Crystal & Method & Remark & Estimated optical gap E$_{opt}$ from Tauc extrapolation [eV] \\
\hline
amorphous Ta$_{23}$Te$_{77}$ (at.%) & ML-r2SCAN with HSE06's shift & a learned potential made the glass; this method failed a lab check & 1.0 \\
amorphous Si$_8$Te$_{22}$Se$_{70}$ (at.%) & ML-r2SCAN with HSE06's shift & a learned potential made the glass; this method failed a lab check & 1.1 \\
amorphous (Bi$_2$O$_3$)$_{0.771}$(ZrO$_2$)$_{0.165}$(Nb$_2$O$_5$)$_{0.064}$ & ML-r2SCAN with HSE06's shift & a learned potential made the glass; this method failed a lab check & 3.1 \\
amorphous B71Fe29 oxide & ML-r2SCAN with HSE06's shift & a learned potential made the glass; this method failed a lab check & 4.6 \\
amorphous (HfO$_2$)$_{0.667}$(Al$_2$O$_3$)$_{0.233}$(Na$_2$O)$_{0.1}$ & ML-r2SCAN with HSE06's shift & a learned potential made the glass; this method failed a lab check & 5.7 \\
amorphous Mg38Si35Na20Hf7 oxide & ML-r2SCAN with HSE06's shift & a learned potential made the glass; this method failed a lab check & 5.7 \\
amorphous Ta$_{65}$In$_5$Ge$_{16}$S$_{14}$ (at.%) & ML-r2SCAN with HSE06's shift & a learned potential made the glass; this method failed a lab check & 2.7 \\
amorphous Ge$_3$Si$_{15}$Te$_{82}$ (at.%) & ML-r2SCAN with HSE06's shift & a learned potential made the glass; this method failed a lab check & 0.7 \\